the (0001) intermetallic YCo3 surface (space group R-3m, #166) was studied in ML-RPBE, where its adsorption energy of N by RPBE equals -1.09 eV.

Ga2MgZrO6 (space group P21/c) was studied in ML-r2SCANh, where its static dielectric constant equals 17.7.